{"formula": "VNb2O6", "sg": "P42/mnm", "xc": "ML-r2SCAN+U, with HSE06's ε∞", "static εr": 42.2}
{"formula": "BiSrW2O8", "sg": "P-1", "case": "O vacancy, in the growth that favours it most", "xc": "ML-r2SCAN with HSE06 band edges", "remark": "further charges may be stable", "formation energy with the Fermi level at midgap [eV]": 2.25}
{"formula": "CaMg6Ta6Ni2O24", "sg": "C2/c", "xc": "ML-G0W0 with spin-orbit coupling", "predicted electronic band gap [eV]": 5.12}
{"formula": "ordered CuHgTe0.5Se1.5", "sg": "C2", "xc": "ML-DD-r2SCANH with spin-orbit coupling", "predicted electronic band gap [eV]": 0.21}
{"formula": "grossite Al4CaO7", "case": "calcium-site lithium (Li_Ca)", "xc": "ML-r2SCAN with HSE06 band edges", "remark": "further charges may be stable", "(0/-1) charge transition level above the VBM [eV]": 1.45}
{"formula": "(010)-oriented V5RbSe8 surface", "sg": "C2/m", "xc": "ML-r2SCAN", "ΔE_ads(OH) at the r²SCAN level [eV]": -0.76}
{"formula": "(110)-oriented AuMg6 surface", "sg": "Cmcm", "xc": "ML-r2SCAN", "workfunction [eV]": 3.67}
{"formula": "FrCu3Zr2O6", "sg": "P63/mcm", "case": "(11-20) surface", "xc": "ML-r2SCAN", "E_vac − E_VBM [eV]": 4.24}